Output of a DFT surrogate for real and hypothetical materials (not first-principles results)

KTaO$_{3}$/SrZr$_{x}$Sn$_{1-x}$O$_{3}$ (x = 0.5) interface, pseudomorphic on SrTiO$_{3}$(001) by an ML model of a dielectric-dependent hybrid + spin-orbit coupling (remark: this method failed a lab check) => hole barrier from the first layer into the second 0.37 eV
VRh3 on 6H-SiC(0001) by ML-DFT (r2SCAN) => interface energy 0.52 J/m²
Hf3Cu4P2 (space group I41/a) by ML-DFT (r2SCAN) => shear modulus 85 GPa
Ti$_{3}$WC$_{4}$ (space group P2$_{1}$) by ML-DFT (r2SCAN) => predicted band gap 0.00 eV
ThSiPO2N3 (space group P21/c), Si vacancy by ML-hybrid DFT (HSE06) (remark: further charges may be stable) => transition level above valence band (0/-1) 1.82 eV
Ba$_{5}$Se$_{4}$S (space group Immm), hafnium atom occupying a selenium lattice site by ML-hybrid DFT (HSE06) (remark: further charges may be stable) => transition level above valence band (+1/0) 2.05 eV
SrGe$_{2}$Si$_{2}$O$_{7}$ (space group R$\bar{3}$) by ML-DFT (r2SCAN) => shear modulus 35.3 GPa
interface between NbIr$_{3}$ and β-Ga$_{2}$O$_{3}$(001) by ML-r2SCAN with HSE06 band edges (remark: this method failed a lab check) => electron barrier 0.60 eV
Ti2Pd on AlGaSb2(001) by ML-r2SCAN with HSE06 band edges (remark: this method failed a lab check) => electron barrier 0.45 eV
Zr$_{3}$InGa$_{4}$Co$_{3}$Au (space group P$\bar{4}$m2) by ML-DFT (r2SCAN) => plasma frequency 2.26 eV
crystalline MoAlC$_{2}$/ZrO$_{2}$ gate stack, with 2 O/nm² at the interface by ML-DFT (r2SCAN) (remark: a learned potential made the glass) => unrelaxed work of separation 3.47 J/m²
Zr$_{2}$Ge$_{3}$Te (space group Cmcm) by ML-DFT (r2SCAN) => shear modulus 56 GPa
Al2HfSe5 (space group P21/m) by ML-r2SCAN+rVV10 => formation energy -1.15 eV/atom
amorphous Si$_{0.4}$B$_{0.36}$Zr$_{0.24}$O$_{1.047}$N$_{0.516}$ by ML-r2SCAN with HSE06's shift (remark: a learned potential made the glass; this method failed a lab check) => predicted Tauc gap 4.08 eV
Be$_{3}$In$_{2}$Si$_{6}$O$_{18}$ (space group P6/mcc), neutral beryllium vacancy, Be-rich by ML-DFT (r2SCAN) => formation energy 10.09 eV
amorphous (Al$_{2}$O$_{3}$)$_{0.309}$(Ga$_{2}$O$_{3}$)$_{0.276}$(SrO)$_{0.374}$(Y$_{2}$O$_{3}$)$_{0.041}$ by ML-DFT (r2SCAN) (remark: a learned potential made the glass) => predicted gap with tail states 3.68 eV
Be3Ge2TeAs2P4 (space group P312), (0001) surface by ML-r2SCAN+rVV10 => surface energy 0.57 J/m2
TiS2 (space group Fdd2), (101) surface by ML-DFT (r2SCAN) => surface energy 0.35 J/m2
YMn2As2 (space group I4/mmm) by ML-DFT (r2SCAN) => formation energy -0.80 eV/atom
bcc Ta, dilute Y dopant by ML-DFT (r2SCAN) => heat of solution from its element 2.10 eV
Cd2SnSiP4 (space group I-4), Al on Sn's site by an ML model of the study of a defect (r2SCAN, against HSE06's band edges) (remark: further charges may be stable) => defect's formation energy in mid-gap, under the growth that favours it 0.10 eV
LaY$_{3}$SiWN$_{4}$ (space group P222) by ML-DFT-PBEsol => formation energy -1.35 eV/atom
V8Ni3P10 (space group Fmm2), (010) surface by ML-RPBE => adsorption energy of H by RPBE -0.48 eV
amorphous Si$_{0.54}$Al$_{0.46}$O$_{0.979}$N$_{0.527}$ by ML-r2SCAN with HSE06's shift (remark: a learned potential made the glass; this method failed a lab check) => predicted Tauc gap 5.34 eV
V$_{2}$SiSe$_{2}$S$_{4}$ (space group P3m1) by ML-r2SCAN+rVV10 => plasma frequency 0.45 eV
Sc$_{3}$InSe$_{2}$ (space group Immm) by ML-hybrid DFT (HSE06) => predicted band gap 0.00 eV
CuBiAsSe (space group Pmn2$_{1}$) by ML-DFT (r2SCAN) => formation energy -0.12 eV/atom
amorphous Si36Y34Mg30 oxynitride with 33% N by ML-r2SCAN+rVV10 (remark: a learned potential made the glass) => density 3.83 g/cm³
MnV$_{2}$Te$_{3}$O (space group Cm) by ML-hybrid DFT (HSE06) => predicted band gap 0.30 eV
Mo$_{5}$Ir$_{12}$Rh$_{21}$W (space group C2/m) by ML-DFT (r2SCAN) => resistivity at 300 K 24.4 μΩ cm
BiCu$_{2}$S$_{2}$ (space group Pnma), (2 1 0) face, from the bulk band edges by ML-DFT (r2SCAN) => ionization potential 4.81 eV
CaF2-type NiSi$_{2}$(110) on tetragonal CaMoO$_{4}$(112) by ML-r2SCAN+rVV10 (remark: this method failed a lab check) => work of separation 0.71 J/m²